compound  method  remark  result
orthorhombic Sb$_2$S$_3$ (100) on top of rhombohedral Al$_4$C$_3$ (0001)  ML-r2SCAN+rVV10 with HSE06 band edges  -  conduction band step from Al$_4$C$_3$ to Sb$_2$S$_3$ -1.42 eV
tetragonal Ba$_2$CaWO$_6$ (110) on top of tetragonal Cu$_2$ZnSnS$_4$ (001)  ML-r2SCAN+rVV10 with HSE06 band edges  -  conduction band step from Cu$_2$ZnSnS$_4$ to Ba$_2$CaWO$_6$ 0.61 eV
tetragonal HfO$_2$ (101) on top of HfGeO$_4$ (100) [I4$_1$/amd]  ML-r2SCAN+rVV10 with HSE06 band edges  -  conduction band step from HfGeO$_4$ to HfO$_2$ 0.66 eV
cubic KZnF$_3$ (100) on top of monoclinic GdTaO$_4$ (001), fit 2  ML-r2SCAN+rVV10 with HSE06 band edges  4f levels left out  conduction band step from GdTaO$_4$ to KZnF$_3$ -0.06 eV
orthorhombic Cs$_2$Se$_3$ (010) on top of trigonal SrMg$_2$As$_2$ (10-11), fit 2  ML-r2SCAN+rVV10 with HSE06 band edges  -  conduction band step from SrMg$_2$As$_2$ to Cs$_2$Se$_3$ -1.18 eV
orthorhombic ScAlN$_2$ (100) [wurtzite (11-20)] on top of HfO$_2$ (100) [Pca2$_1$]  ML-r2SCAN+rVV10 with HSE06 band edges  -  conduction band step from HfO$_2$ to ScAlN$_2$ 0.13 eV
cubic RbAu (110) on top of tetragonal CdZnTe$_2$ (100) [zincblende (110)]  ML-r2SCAN+rVV10 with HSE06 band edges  -  conduction band step from CdZnTe$_2$ to RbAu -0.79 eV
orthorhombic HfGeTe$_4$ (010) on top of orthorhombic Bi$_2$S$_3$ (100)  ML-r2SCAN+rVV10 with HSE06 band edges  -  conduction band step from Bi$_2$S$_3$ to HfGeTe$_4$ 0.35 eV